Machine-learning estimates for known or invented materials:

With ML-r2SCAN+rVV10, we obtain for 2L-TiBiSe4 (remark: this method failed a lab check) a separation energy per unit area of 0.344 J/m2.
With ML-r2SCAN+rVV10, we obtain for 2L-TiTe5 (remark: this method failed a lab check) a separation energy per unit area of 0.291 J/m2.
With ML-r2SCAN+rVV10, we obtain for 2L-LaCl3 (remark: this method failed a lab check) a separation energy per unit area of 0.312 J/m2.
With ML-r2SCAN+rVV10, we obtain for bilayer Na2Ge(OH)6 (remark: this method failed a lab check) a separation energy per unit area of 0.451 J/m2.
Calculations on 2L-NbPSe3 with ML-r2SCAN+rVV10 (remark: this method failed a lab check) yield a separation energy per unit area of 0.302 J/m2.
With ML-r2SCAN+rVV10, we obtain for bilayer Fe5P2Se4 (remark: this method failed a lab check) a separation energy per unit area of 0.362 J/m2.
Calculations on 2L-PtTeSe with ML-r2SCAN+rVV10 (remark: this method failed a lab check) yield a separation energy per unit area of 0.387 J/m2.
Calculations on bilayer CdC4N2H4Br2 with ML-r2SCAN+rVV10 (remark: this method failed a lab check) yield a separation energy per unit area of 0.280 J/m2.
With ML-r2SCAN+rVV10, we obtain for bilayer NbNiS2 (remark: this method failed a lab check) a separation energy per unit area of 0.394 J/m2.
Calculations on 2L-NiPdS5 with ML-r2SCAN+rVV10 (remark: this method failed a lab check) yield a separation energy per unit area of 0.437 J/m2.
With ML-r2SCAN+rVV10, we obtain for 2L-NbTe2 (remark: this method failed a lab check) a separation energy per unit area of 0.452 J/m2.
Calculations on bilayer NbOsSe4 with ML-r2SCAN+rVV10 (remark: this method failed a lab check) yield a separation energy per unit area of 0.366 J/m2.
Calculations on bilayer GeP2S6 with ML-r2SCAN+rVV10 (remark: this method failed a lab check) yield a separation energy per unit area of 0.259 J/m2.
With ML-r2SCAN+rVV10, we obtain for 2L-AgSe (remark: this method failed a lab check) a separation energy per unit area of 0.383 J/m2.
With ML-r2SCAN+rVV10, we obtain for bilayer La2PBr2 (remark: this method failed a lab check) a separation energy per unit area of 0.203 J/m2.
With ML-r2SCAN+rVV10, we obtain for 2L-InBr3 (remark: this method failed a lab check) a separation energy per unit area of 0.176 J/m2.
With ML-r2SCAN+rVV10, we obtain for bilayer SnI4O12 (remark: this method failed a lab check) a separation energy per unit area of 0.732 J/m2.
Calculations on bilayer Nb2S with ML-r2SCAN+rVV10 (remark: this method failed a lab check) yield a separation energy per unit area of 0.554 J/m2.
Calculations on 2L-GaGeS3 with ML-r2SCAN+rVV10 (remark: this method failed a lab check) yield a separation energy per unit area of 0.254 J/m2.
Calculations on 2L-WNiSe4 with ML-r2SCAN+rVV10 (remark: this method failed a lab check) yield a separation energy per unit area of 0.342 J/m2.
Calculations on 2L-TaTe2 with ML-r2SCAN+rVV10 (remark: this method failed a lab check) yield a separation energy per unit area of 0.413 J/m2.
With ML-r2SCAN+rVV10, we obtain for 2L-LiClO2 (remark: this method failed a lab check) a separation energy per unit area of 0.285 J/m2.
With ML-r2SCAN+rVV10, we obtain for bilayer Ta2PdTe6 (remark: this method failed a lab check) a separation energy per unit area of 0.352 J/m2.